Output of a DFT surrogate for materials that may not exist.

- huntite-type YSc3(BO3)4: ML-r²SCAN reflectance below the gap 0.09
- Ga2B3Se6 (P-62m): ML-HSE reflectance below the gap 0.19
- TiOSe (P213): ML-HSE reflectance below the gap 0.28
- LiCaBiF6 (P-31c): ML-r2SCAN+U and HSE06 reflectance below the gap 0.045
- SrCoSeO6 (P-31c): ML-HSE reflectance below the gap 0.12
- AgNd2HO3 (Immm): ML-r²SCAN reflectance below the gap 0.16
- SrMo4Se2S9 (P31m): ML-r2SCAN and r2SCAN+rVV10 reflectance below the gap 0.25
- CaLaAgSeS2 (Cmcm): ML-r2SCAN and r2SCAN+rVV10 reflectance below the gap 0.18
- CaRuSi4O11 (Pna21): ML-HSE reflectance below the gap 0.062
- Ba8TiSn8Ge7O32 (C2/c): ML-HSE reflectance below the gap 0.11
- CsTaWN4 (P63): ML-r2SCAN and r2SCAN+rVV10 reflectance below the gap 0.14
- Ca2YSbO6 (P21/c): ML-HSE reflectance below the gap 0.09
- Gd4Si3S12 (R3c): ML-r2SCAN and PBEsol+U reflectance below the gap 0.21
- Ag2RuH4 (Cmcm): ML-HSE reflectance below the gap 0.23
- Tl2GaBS6 (Pc): ML-HSE reflectance below the gap 0.18
- Li2Cu2W3O12 (C2/m): ML-r2SCAN and HSE06 reflectance below the gap 0.11
- Sn2Sb2Se5 (P-3m1): ML-r2SCAN and r2SCAN+rVV10 reflectance below the gap 0.45
- Ca4MnO6 (R-3c): ML-r2SCAN+U reflectance below the gap 0.12
- MoSi2O7 (Cm): ML-HSE reflectance below the gap 0.063
- BaCr(GaO4)2 (C2/m): ML-HSE reflectance below the gap 0.10
- LaAsSe3 (P-3): ML-r²SCAN reflectance below the gap 0.23
- Zn3SiTe3W3O20 (Pm): ML-HSE reflectance below the gap 0.11
- Mg3MoN4 (Pmn21): ML-r²SCAN reflectance below the gap 0.14
- Sr2Sc2O5 (Pbcm): ML-HSE reflectance below the gap 0.10
- UAu2O6 (C2/m): ML-r2SCAN and r2SCAN+rVV10 reflectance below the gap 0.19
- MnAs2O6 (Pbcn): ML-HSE reflectance below the gap 0.10
- K3TaSe4 (P-43m): ML-HSE reflectance below the gap 0.09
- AsSBr (Pnma): ML-r2SCAN and r2SCAN+rVV10 reflectance below the gap 0.23
- Si3Bi3As9S25 (Pma2): ML-r2SCAN and r2SCAN+rVV10 reflectance below the gap 0.23
- ScNO4 (P21/c): ML-r²SCAN reflectance below the gap 0.08
- GdSn3V7WO28 (P1): ML-HSE reflectance below the gap 0.09
- Ag2CoBO4 (P-3m1): ML-r2SCAN+U and PBEsol+U reflectance below the gap 0.23